A fitted model's guesses for real and hypothetical materials (not simulated directly).

ML-r2SCAN+rVV10 run on tetragonal BaMgGa8 (I4/mmm) finished: bulk modulus = 57 GPa